Values estimated by a neural network for real and hypothetical materials (not calculations).

At the ML-HSE06 with spin–orbit coupling level, the In0.25Al0.0625Ga0.6875P/GaP0.1875As0.8125 heterojunction (substrate: GaAs(001)) (remark: this method failed a lab check) shows a VBM of In0.25Al0.0625Ga0.6875P relative to GaAs0.8125P0.1875 of -0.4 eV. According to ML-HSE06 with spin–orbit coupling, the ZnO/In0.125Al0.25Ga0.625N heterojunction (substrate: AlN(0001)) (remark: this method failed a lab check) has a VBM of ZnO relative to In0.125Al0.25Ga0.625N of 0.1 eV. At the ML-HSE06 with spin–orbit coupling level, GaSb/Al0.25Ga0.75Sb on InP(001) (remark: this method failed a lab check) shows a VBM of GaSb relative to Al0.25Ga0.75Sb of 0.1 eV. According to ML-HSE06 with spin–orbit coupling, the AlAs/In0.0625Al0.5Ga0.4375As heterojunction (substrate: AlAs(001)) (remark: this method failed a lab check) has a VBM of AlAs relative to In0.0625Al0.5Ga0.4375As of -0.3 eV.